Rough figures, taken from calculations and perturbed at random.

Based on approximate r2SCAN meta-GGA, the metastable (-/2-) defect level above the top of the valence band for a pair made of Al-site Mg and the H interstitial (Mg(Al)–Hᵢ) in alpha-alumina is estimated at 4.8 eV.
For the pairing energy for Mg(C)⁻ + Cᵢ⁰ ⇌ (Mg(C)–Cᵢ)⁻ (positive = bound) of a pair made of a substitutional Mg dopant and the C self-interstitial (Mg(C)–Cᵢ) in cubic diamond (carbon), approximate r2SCAN meta-GGA yields 4.09 eV.
System: Be on B's site next to Mg on B's site in BN (F-43m); functional: approximate HSE06 hybrid DFT; pairing energy for neutral defects (positive = bound): about 1.06 eV.
Result for a TaGe₂/AlN(0001) Schottky contact (remark: this method failed its lab check), approximate r²SCAN with HSE06 band edges level, n-type Schottky barrier height: about 2.47 eV.
Entry for substitutional P on Si site 1 (1 Ge and 3 Si neighbors) in layer 3 of the a-Ti₀.₃₃(Si,Ge)0.67/Si₀.₅Ge₀.₅ interface (sample 3): approximate HSE06 + spin-orbit coupling bulk-to-site segregation energy = -1.0 eV.
For the Sn-for-Si substitution in layer 2 of a-Zr₀.₅₀Si₀.₅₀/Si interface sample 2 (site 2, NN: 1 Zr + 4 Si), the n-SBH change at the approximate r²SCAN (VASP, relaxed) level of theory is 0.11 eV.
The acceptor ionization energy (0/-) that approximate r2SCAN meta-GGA assigns to a pair made of Ga-site Li and Ga-site Zn (Li(Ga)–Zn(Ga)) in β-gallium oxide is about 0.5 eV.
In the case of a pair made of Al-site Mg and N-site O (Mg(Al)–O(N)) in AlN (aluminum nitride), the pairing energy for Mg(Al)⁰ + O(N)⁺ ⇌ (Mg(Al)–O(N))⁺ (positive = bound) from approximate r2SCAN meta-GGA is about 0.8 eV.
The approximate HSE06 + spin-orbit coupling conduction band offset (Ge relative to In₀.₀₆₂₅Al₀.₉₃₇₅P₀.₉₃₇₅Sb₀.₀₆₂₅) for In₀.₀₆₂₅Al₀.₉₃₇₅P₀.₉₃₇₅Sb₀.₀₆₂₅/Ge, (110) orientation, at the in-plane lattice constant of Ge (remark: this method failed a lab check: barrier for electrons) is about 0.12 eV.
For reference, the approximate r²SCAN+rVV10 with HSE06 band edges valence band offset (BeS relative to SnSe) for F-43m BeS(100) on Cmcm SnSe(010) is about -1.3 eV.
The approximate r²SCAN+rVV10 data give the work of separation for the CuPd(110)–rhenium diboride-type ReB₂(11−20) interface as about 3.86 J m⁻².
Result for N on O's site next to Si on La's site in hexagonal La2O3 (P-3m1), approximate r2SCAN meta-GGA level, (2+/0) defect level above the top of the valence band: about 1.28 eV.
The short answer is that the approximate r2SCAN meta-GGA segregation energy at the most favorable site for the Cu(Te) alloy at 800 K is about -1.0 eV.
Approximate HSE06 hybrid DFT | a pair made of Hf-site La and the H interstitial (La(Hf)–Hᵢ) in baddeleyite-type hafnium oxide | pairing energy for neutral defects (positive = bound) | 5.4 eV
Based on approximate r²SCAN+rVV10 with HSE06 band edges, the valence band offset (ZrO₂ relative to Sr₃SiO₅) for Fm-3m ZrO2(111) on P4/ncc Sr3SiO5(101) is estimated at -0.6 eV.
For the (3+/+) defect level above the top of the valence band of S on O's site next to interstitial H in β-Ga2O3 (C2/m), approximate PBE0 yields about 1.32 eV.
For a system consisting of a pair made of Ti-site Nb and Ti-site Y (Nb(Ti)–Y(Ti)) in anatase titanium dioxide, the approximate HSE06 hybrid DFT pairing energy for neutral defects (positive = bound) is 2.94 eV.
